Calculated results with some random noise added

| compound | symmetry | case | theory | remark | result |
|---|---|---|---|---|---|
| 4H-carborundum | P6<sub>3</sub>mc | vanadium atom occupying a Si lattice site adjacent to a Si-on-C antisite | approximate HSE | - | (3+/2+) CTL above the VBM 0.4 eV |
| ferroelectric orthorhombic hafnium dioxide | - | Y atom occupying a Hf lattice site adjacent to a La atom occupying a Hf lattice site | approximate HSE | the host may rearrange around La_Hf–Y_Hf(+1) | (+/0) CTL above the VBM 0.7 eV |
| elemental silicon | - | vacancy-assisted diffusion of substitutional N on Si sites, neutral charge state, unpaired electrons: 1 | approximate r²SCAN | The program warned of excitonic_instability at the lowest form or on the highest hop, so an electronic state may not be the lowest | 3D migration barrier 2.8 eV |
| θ-Al2O3 | C2/m | N on O's site next to Si on Al's site | approximate HSE | - | (+/0) CTL above the VBM 1.88 eV |